ML estimates for possibly hypothetical materials.

With ML-HSE06 + spin-orbit coupling, we obtain for the GaSb/Hg0.125Zn0.1875Mg0.6875Se interface grown on InP(110) (remark: this method failed a lab check) a barrier height for holes going from the first layer to the second layer of 2.2 eV.
With ML-r2SCAN+rVV10 with HSE06 band edges, we obtain for Fm-3m GeTe(110) with a Cmce CoGe2(201) overlayer (remark: this method failed a lab check) an n-type Schottky barrier of 0.4 eV.
Calculations on amorphous germanium-phosphorus-selenium (26 at.% Ge, 18 at.% P and 56 at.% Se) with ML-r2SCAN+rVV10 (remark: a learned potential made the glass) yield a modulus of elasticity of 20 GPa.
Calculations on O on P's site in BP (F-43m) with ML-HSE06 (remark: further charges may be stable) yield a transition level ε(0/+1) measured from the VBM of 0.5 eV.
Calculations on CaGdMg2 intermetallic (Fm-3m) with ML-r²SCAN yield an estimated band gap of 0.0 eV.
Calculations on the lithium indium oxide Li5InO4 (Pmmn) with ML-r²SCAN (remark: without LO-TO splitting) yield a maximum zone-center phonon frequency (no LO-TO splitting) of 675 cm^-1.
With ML-r2SCAN+rVV10, we obtain for amorphous Hf-Al-P-O (cation ratio Hf:Al:P = 60:31:9) (remark: a learned potential made the glass) a ΔE_form of -3.5 eV atom⁻¹.
With ML-HSE06, we obtain for ErLuO2(O2) (Cm) (remark: 4f levels left out) an estimated band gap of 6.0 eV.